A machine-learned model estimated all of the following values to approximate the stated functional; they are not calculations or measurements. Some random noise has been added.

Q: What is the estimated r2SCAN interface segregation energy for an interstitial Ni atom at the interface of Si(001) with an overlayer of Nb3Ge (remark: an idealized interface)? A: about -2.0 eV.
The estimated r2SCAN value of the interfacial segregation energy for a single S interstitial placed at the CaGe (CrB type)-on-Ge(110) interface (remark: an idealized interface) is about -3.13 eV.
Checked the estimated r2SCAN interface segregation energy (referenced to the dopant inside the semiconductor, negative if the best interface site attracts it) for a substitutional Mg atom at the interface of Si(001) with an overlayer of Lu (remark: an idealized interface) and got -2.5 eV.
For a system consisting of an interstitial Fe atom where Gd5Si3 (relaxed from COD 1533596) meets Ge(111) (remark: an idealized interface), the estimated r2SCAN best-site segregation energy (interface minus semiconductor interior) is about -3.3 eV.
Modelling a substitutional As atom in the interfacial region of Ti0.8B0.2O1.63N0.18/SiGe(001) (remark: an idealized interface; a learned potential made the glass) with estimated r2SCAN, one finds that the segregation energy (energy change on moving the dopant from inside the semiconductor to its most stable interface site) is -0.4 eV.
In this work, the dopant segregation energy (best interface site relative to the semiconductor interior, negative if the interface is preferred) for a single As atom replacing Si placed at the PdGe-on-Si(111) interface (remark: an idealized interface) at the estimated r2SCAN level is about -0.5 eV.
Using estimated r2SCAN, we find that the segregation energy (best interface site versus semiconductor bulk, negative values favour pile-up) for Mg occupying one Si site at the junction of VGe2 and Si(111) (remark: an idealized interface) is -2.9 eV.
For the Cl interstitial at the interface between Ag and Ge(110) (remark: an idealized interface), estimated r2SCAN gives the interface segregation energy (lowest-energy interface site minus semiconductor bulk site) as -1.4 eV.
The short answer is that the estimated r2SCAN dopant segregation energy (positive if the dopant prefers the semiconductor interior to every interface site) for the TiIr/Si(110) interface with one S atom in an interstitial position (remark: an idealized interface) is -1.8 eV.
Within the estimated r2SCAN approximation, the segregation energy (best interface site versus semiconductor bulk, negative values favour pile-up) for Ge occupying one Si site at the interface that Si(110) forms with TiN (remark: an idealized interface) takes the value -0.29 eV.
We report the estimated r2SCAN interface segregation energy (lowest-energy interface site minus semiconductor bulk site) for a single vanadium interstitial at the Si(001) face beneath a layer of SnO2 (remark: an idealized interface; a learned potential made the glass) as about -2.9 eV.
This section concerns Sb on Si(111) with In on a host lattice site at the interface (remark: an idealized interface), whose dopant segregation energy (positive if the dopant prefers the semiconductor interior to every interface site) in estimated r2SCAN is -1.07 eV.
The predicted segregation energy for the C_i defect at the interface between Pt2Si and Si(111) (remark: an idealized interface), using estimated r2SCAN, is -0.5 eV.
Here the minimum segregation energy (interface minus semiconductor interior, at the most favourable site) for Al occupying one Si site at the boundary between Si(111) and a film of LaRh3 (remark: an idealized interface) is given by estimated r2SCAN as -1.4 eV.
The estimated r2SCAN data give the segregation energy (dopant energy at the best interface site minus that inside the semiconductor) for one Ti atom in an interstitial position at an interface site in the NbAl3/Si(001) stack (remark: an idealized interface) as about -1.8 eV.
Checked the estimated r2SCAN interfacial segregation energy (energy at the preferred interface site, taking the semiconductor interior as zero) for the Pt interstitial at the plane of contact between Re (hcp) and SiGe(110) (remark: an idealized interface) and got -2.2 eV.
